Machine-learning estimates, not calculations

ML-HSE06 run on ceria (CeO2) (space group Fm-3m), nearest-neighbour configuration of Zn at a site normally held by Ce and substitutional Ca on the Ce site finished: binding energy evaluated at mid-gap = -0.15 eV
ML-HSE06 run on rock-salt MgO, Cl_O-P_O complex finished: complex binding energy with E_F at the valence band's top = -1.22 eV
ML-estimated r2SCAN run on AlN (space group P63mc), Cr migration by the interstitial mechanism, wurtzite, charge +1 finished: long-range migration barrier = 2.14 eV
ML-HSE06 run on α-Al2O3, complex of phosphorus at an aluminum site and a missing oxygen atom (remark: shallow levels aren't counted) finished: (-3/-4) level measured from the valence band maximum = 7.3 eV
surrogate HSE06 run on zinc-blende ZnS (space group F-43m), single Cl atom replacing S paired with the Na_i defect at nearest-neighbour distance finished: charge-conserving binding energy for Cl_S(+1) + Na_i(+1) + 2 e⁻ → Cl_S–Na_i(0) = -0.05 eV
surrogate r2SCAN run on C, Ni_C with a neighbouring V_C, q = +2, diamond-cubic finished: migration enthalpy = 7.63 eV
surrogate HSE06 run on 2H-MoS2 (space group P63/mmc), 1NN complex of Sn substituting for Mo with P occupying one S site (remark: shallow levels aren't counted) finished: transition level above valence band (-2/-3) = 1.28 eV
ML-HSE06 run on BN (space group F-43m), Nb_B-Na_i complex finished: binding energy (positive if they attract) (Nb_B(-1) + Na_i(+1) → Nb_B–Na_i(0)) = 1.95 eV
estimated r2SCAN run on wurtzite BeO, Se_i^+1 finished: long-range migration barrier = 1.73 eV
ML-HSE06 run on A-type La2O3, F-on-O substitution directly beside one C atom in place of a host La atom (remark: shallow levels aren't counted) finished: location of ε(-4/-6) above the valence band edge = 5.11 eV
surrogate HSE06 run on cubic InP (space group F-43m), C on In's site next to interstitial P finished: reaction energy gain for C_In(+1) + P_i(-1) → C_In–P_i(0) = 2.26 eV
ML-predicted HSE06 run on wurtzite GaN, single Nb atom replacing Ga adjacent to one Ge atom in place of a host Ga atom (remark: shallow levels aren't counted) finished: transition level above valence band (+2/+1) = 2.23 eV